Machine-learning estimates, not calculations

m-hafnium dioxide, P_O-Mg_Hf by surrogate HSE → Eb (> 0 is attractive) for Mg_Hf (q = -2) + P_O (q = +5) → (Mg_Hf–P_O) (q = +3) 4.28 eV
β-gallia, Zn_Ga-Y_Ga by surrogate HSE → Eb (> 0 is attractive) for Y_Ga (q = 0) + Zn_Ga (q = -1) → (Y_Ga–Zn_Ga) (q = -1) 0.07 eV
4H-carborundum in P6₃mc, no. 186, P_Si-Cd_C by estimated HSE → Eb (> 0 is attractive) for neutral defects 3.31 eV
diamond cubic elemental silicon, Co interstitial defect next to vanadium at a substitutional site by ML-predicted HSE → Eb (> 0 is attractive) for vanadium_Si (q = 0) + Coᵢ (q = +1) → (vanadium_Si–Coᵢ) (q = +1) 0.44 eV
zinc-blende gallium(III) arsenide in F4̄3m, no. 216, I_As-As_Ga by ML-HSE → Eb (> 0 is attractive) for neutral defects 0.98 eV
m-zirconium oxide, In_Zr-Ca_Zr by ML-estimated HSE → Eb (> 0 is attractive) for EF = Ev + Eg/2 -0.27 eV
wurtzite gallium(III) nitride, Nᵢ-Ba_Ga by ML-HSE → Eb (> 0 is attractive) for EF = Ev + Eg/2 0.86 eV